orthorhombic Mg3B2N4 [No. 71]; ML-r2SCAN; cohesive energy 5.11 eV/atom
hexagonal BaGa12O19 [No. 186]; ML-r2SCAN; cohesive energy 4.97 eV/atom
orthorhombic Cs4Na12Y9Zr3O40 [No. 38]; ML-r2SCAN+rVV10; cohesive energy 5.17 eV/atom
monoclinic Ho24ScGa7O48 [No. 8]; ML-r2SCAN; cohesive energy 6.82 eV/atom
Hf2Ni2AlAs [I-42d]; ML-r2SCAN; cohesive energy 5.49 eV/atom
orthorhombic SrPdGa [No. 57]; ML-r2SCAN; cohesive energy 3.63 eV/atom
tetragonal Zr2Cr2SbTe [No. 129]; ML-r2SCAN+rVV10; cohesive energy 4.62 eV/atom
CrMn6Al5 [Cmmm]; ML-r2SCAN; cohesive energy 3.63 eV/atom
orthorhombic Y3Mg2C [No. 65]; ML-r2SCAN; cohesive energy 4.14 eV/atom
Co4ZnIn [C2/m]; ML-r2SCAN; cohesive energy 3.68 eV/atom
monoclinic Sr2TbBiP2 [No. 12]; ML-r2SCAN+rVV10; cohesive energy 4.27 eV/atom
tetragonal Sr6Pd3Ag [No. 123]; ML-r2SCAN; cohesive energy 3.00 eV/atom